{"formula": "Rb4Nb5W10Se20", "sg": "Amm2", "case": "(100) surface", "xc": "ML-r²SCAN+rVV10", "work function [eV]": 2.7}